Estimated by a model fitted to DFT

At the ML-estimated r²SCAN+rVV10 level, Pd(100) [Fm-3m] on a Na2O(111) [Fm-3m] substrate (remark: this method failed a lab check: work of separation) shows a work of separation of 0.7 J m-2.

At the ML-estimated r²SCAN+rVV10 level, Ni(111)/Ni2Si(101) (remark: this method has passed no lab check, and failed one on pairs that react) shows a work of separation of 4.28 J m-2.

At the ML-estimated r²SCAN+rVV10 level, Pnma BaCu2Se2(100) on C2/m In2Ge2O7(110) shows a work of separation of 1.17 J m-2.

According to ML-estimated r²SCAN+rVV10, MoP(0001) [P-6m2] on a NdB6(111) [Pm-3m] substrate has a work of separation of 3.57 J m-2.

According to ML-estimated r²SCAN+rVV10, P4132 Ta3Al2C(100) on I4/mcm Ba3SiO5(001) (remark: this method failed a lab check: work of separation) has a work of separation of 1.91 J m-2.

According to ML-estimated r²SCAN+rVV10, BaMoO3(110) [Pm-3m] on a RbLuS2(0001) [R-3m] substrate (remark: this method failed a lab check: work of separation) has a work of separation of 0.26 J m-2.

At the ML-estimated r²SCAN+rVV10 level, Ge(110) [Fd-3m] on a ZnIn2Se4(100) [I-4] substrate shows a work of separation of 1.02 J m-2.

According to ML-estimated r²SCAN+rVV10, V(111) [Im-3m] on a TaP(103) [I41md] substrate has a work of separation of 3.99 J m-2.

According to ML-estimated r²SCAN+rVV10, Ag(100) [Fm-3m] on a Ta2C(10-10) [P-3m1] substrate has a work of separation of 3.2 J m-2.

According to ML-estimated r²SCAN+rVV10, AuSn4(001) [Ccce] on a GeTe(11-20) [R3m] substrate (remark: this method failed a lab check: work of separation) has a work of separation of 0.68 J m-2.

At the ML-estimated r²SCAN+rVV10 level, CoPt(001) [P4/mmm] on a W5Si3(100) [I4/mcm] substrate shows a work of separation of 3.8 J m-2.

At the ML-estimated r²SCAN+rVV10 level, Na2S5(011) [Pnma] on a HoN(100) [Fm-3m] substrate shows a work of separation of 0.5 J m-2.

At the ML-estimated r²SCAN+rVV10 level, RbCl(110) [Fm-3m] on an YOF(0001) [R-3m] substrate shows a work of separation of 0.28 J m-2.

At the ML-estimated r²SCAN+rVV10 level, Fm-3m Cu(100) on Fm-3m Ni(110) shows a work of separation of 3.42 J m-2.

At the ML-estimated r²SCAN+rVV10 level, Pm-3m TbZn(110) on Fm-3m Al(111) shows a work of separation of 2.03 J m-2.

According to ML-estimated r²SCAN+rVV10, Mo3Ge(111) [Pm-3n] on a CaCd2As2(0001) [P-3m1] substrate (remark: this method failed a lab check: work of separation) has a work of separation of 2.11 J m-2.

At the ML-estimated r²SCAN+rVV10 level, GaP(110) [F-43m] on a HfSe3(001) [P21/m] substrate shows a work of separation of 0.35 J m-2.

At the ML-estimated r²SCAN+rVV10 level, KI(100) [Fm-3m] on a CaO(100) [Fm-3m] substrate shows a work of separation of 0.28 J m-2.

At the ML-estimated r²SCAN+rVV10 level, Mg(10-11) [P63/mmc] on a ThCu2P2(10-11) [P-3m1] substrate (remark: this method failed a lab check: work of separation) shows a work of separation of 0.99 J m-2.

According to ML-estimated r²SCAN+rVV10, Ir(001)/MoSi2(101) (remark: this method has passed no lab check, and failed one on pairs that react) has a work of separation of 5.07 J m-2.

At the ML-estimated r²SCAN+rVV10 level, LaCuO3(01-12) [R-3c] on a ZrSi(010) [Cmcm] substrate shows a work of separation of 5.72 J m-2.

At the ML-estimated r²SCAN+rVV10 level, Ru5Si3(100) [Pbam] on a TiRe(100) [Pm-3m] substrate shows a work of separation of 5.81 J m-2.

At the ML-estimated r²SCAN+rVV10 level, Im-3m Mo(110) on P-3m1 La2O2Se(01-11) (remark: this method failed a lab check: work of separation) shows a work of separation of 1.54 J m-2.

At the ML-estimated r²SCAN+rVV10 level, Ti3Al(10-10) [P63/mmc] on a NaCl(100) [Fm-3m] substrate (remark: this method failed a lab check: work of separation) shows a work of separation of 0.46 J m-2.